Estimates, from a fitted model

For each compound: ML-estimated melting point [K]; ML-estimated θ_D [K]; ML-estimated formation enthalpy [eV/atom]
RbNi0.99Mg0.01Br3: 961 150 -1.3
KTbTiS4: 1328 241 -1.8
Cu$_2$SiS$_4$: 1056 304 -0.52
BaY: 1173 149 -0.01
Cl$_3$Tl: 437 123 -0.8
Mg$_2$MnNbFeO$_8$: 1752 571 -2.5
ordered Na$_{0.5}$Rb$_{0.5}$: 352 87.6 0.03
BrCl (space group P21/c): 218 129 -0.12